Estimated by a model fitted to DFT

{"formula": "P4/mmm FePt(100) on C2/m Zn2V2O7(110)", "xc": "ML-r2SCAN+rVV10", "remark": "this method failed a lab check: work of separation", "interfacial work of separation [J/m²]": 1.94}
{"formula": "tetragonal PtS(112)/α-SeO2(100) junction", "xc": "ML-r2SCAN+rVV10", "interfacial work of separation [J/m²]": 0.61}
{"formula": "La(111) in contact with LaScO3(010)", "xc": "ML-r2SCAN+rVV10", "remark": "this method failed a lab check: a work of adhesion's change between two substrates", "interfacial work of separation [J/m²]": 2.07}
{"formula": "marcasite-type NiSb2(010)/cubic CdTe(110) junction", "xc": "ML-r2SCAN+rVV10", "remark": "this method failed a lab check: work of separation", "interfacial work of separation [J/m²]": 0.51}
{"formula": "cubic Pd3Sn(110)/orthorhombic Fe3Al2Si4(021) junction", "xc": "ML-r2SCAN+rVV10", "interfacial work of separation [J/m²]": 3.74}
{"formula": "Fm-3m ErAs(100) on P21/c NdS2(010)", "xc": "ML-r2SCAN+rVV10", "remark": "this method failed a lab check: work of separation", "interfacial work of separation [J/m²]": 0.88}
{"formula": "Fddd TiSi2(010) on P63/mmc Ti2GaC(0001)", "xc": "ML-r2SCAN+rVV10", "interfacial work of separation [J/m²]": 3.86}
{"formula": "orthorhombic ZrTe5(010)/hexagonal Hf5Ge3(0001) junction", "xc": "ML-r2SCAN+rVV10", "interfacial work of separation [J/m²]": 1.8}